To the reader: each result here is what a machine-learned model estimates the named functional would give, not a calculation or measurement. Some random noise has been added.

For interstitial Zr at the interface of Si(110) with an overlayer of Ta5B6 (remark: an idealized interface), the best-site segregation energy at the estimated r2SCAN level of theory is -2.29 eV.
Estimated HSE06 predicts the binding energy (positive if they attract) (between neutral defects) for a complex of interstitial S and Ca on a lattice site in elemental silicon-I to be 2.60 eV.
In estimated r2SCAN, the work of adhesion (energy per area to part the interface into relaxed surfaces, leaving the impurity where the energy is lower) associated with Ir(111) bonded to rock salt-type KCl(001) with 13.4 H atoms per square nanometre in between (remark: not checked against measurements) is 0.09 J m⁻².
Property: relaxed work of separation; system: Pd(111) on tungsten carbide-type MoC(10-10) with Cl at 0.58 monolayer coverage where the two meet (remark: this method has passed no lab check, and failed one on pairs that react); estimated r²SCAN+rVV10 value: about 0.97 J m⁻².
The estimated r2SCAN value of the interfacial work of separation (both surfaces relaxed, impurity retained by the one that binds it more strongly) for In(101) on β-YF3-type YF3(111) with 8.4 atoms/nm² of S where the two meet (remark: not checked against measurements) is 0.21 J m⁻².
Density functional theory with estimated r2SCAN puts the segregation energy (energy change on moving the dopant from inside the semiconductor to its most stable interface site) for the Ru interstitial in the interfacial region of Gd5Si3 (relaxed from COD 1533596)/Ge(111) (remark: an idealized interface) at -3.9 eV.
Result for the Ta–As complex (Ta_Si–As_N) in beta-Si₃N₄, estimated HSE06 level, binding energy (> 0 is attractive) for neutral pair from neutral constituents: -0.1 eV.
In this work, the interstitial detachment energy (cost of moving the added interstitial far from the cluster, all species neutral) for one C atom in an interstitial position attached to a monovacancy with three Mg substituted in its first shell in diamond-cubic germanium at the estimated HSE06 level is 3.2 eV.
The estimated HSE06 functional places the total association energy (energy released when the vacancy and all dopants come together, all species neutral) for the Zn2Ge2V cluster in diamond cubic silicon at 4.74 eV.
Estimated r²SCAN+rVV10 puts the film-substrate work of separation (including relaxation, with the impurity remaining on the surface where it is more stable) for the RuAl(110)/HfO2(210) (polar orthorhombic hafnia type) boundary decorated with F at 0.28 monolayer coverage (remark: this method failed a lab check: a work of adhesion's change between two substrates) at 1.29 J m⁻².
Within estimated r²SCAN+rVV10, the interfacial work of separation for Ag(001) bonded to rock salt-type TiN(110) with N at a coverage of 0.89 ML in between (remark: this method has passed no lab check, and failed one on pairs that react) comes to 1.6 J m⁻².
Estimated r2SCAN | a single Sc interstitial placed at the Nb3Pt-on-Si(110) interface (remark: an idealized interface) | segregation energy (best interface site versus semiconductor bulk, negative values favour pile-up) | about -2.05 eV
At the estimated HSE06 level, the binding energy (positive if they attract) (between neutral defects) for N_P–Hf_i in InP is 1.0 eV.
In this work, the relaxed work of adhesion for an overlayer of Au(001) on Al-terminated 211 MAX-type Nb2AlC(0001) with 8.0e14 atoms/cm² of Si at the buried interface (remark: not checked against measurements) at the estimated r2SCAN level is 1.89 J m⁻².
This section concerns interstitial Zr at the buried interface of PtSi-covered Ge(111) (remark: an idealized interface), whose dopant segregation energy (best interface site relative to the semiconductor interior, negative if the interface is preferred) in estimated r2SCAN is about -2.9 eV.
